# Machine-learning estimates for possibly hypothetical materials (not first-principles results)

| Formula | Symmetry | Case | Method | Remark | Result |
|---|---|---|---|---|---|
| a-Nb18.4Pb10.8Ba6.9O63.8 | - | - | ML-r2SCAN+rVV10 | a learned potential made the glass | Young modulus 44.1 GPa |
| BaTixGe1−xO3 (x = 0.5)/KxAg1−xNbO3 (x = 0.5) interface, coherently strained to (001)-oriented LaGa0.5Sc0.5O3 | - | - | an ML model of a dielectric-dependent hybrid + spin-orbit coupling | this method failed a lab check | CBO (second layer − the first layer) -1.35 eV |
| Zr2TiAl9 | P4/mmm | - | ML-DFT (r2SCAN) | - | shear modulus μ 77 GPa |
| SmTaO4 (samarium orthotantalate) | P2/c, no. 13 | Ta vacancy (VTa) | ML-r2SCAN with HSE06 band edges | further charges may be stable; 4f levels left out | (1+/0) CTL above the VBM 1.35 eV |
| Ho3IrI3 | P2_1/m, no. 11 | - | ML-hybrid DFT (HSE06) | 4f levels left out | estimated bandgap energy 0.00 eV |
| Ba3TeSe2 | P3m1 | neutral Se vacancy, Se-rich | ML-r2SCAN+rVV10 | - | ΔEf 4.92 eV |
| palladium (111) coating on niobium carbide (110) | - | - | ML-r2SCAN+rVV10 | this method failed a lab check | ideal work of separation (W_sep) 4.29 J/m² |
| MgAs | Pbca, no. 61 | - | ML-DFT (r2SCAN) | - | total (electronic + ionic) dielectric constant 14.0 |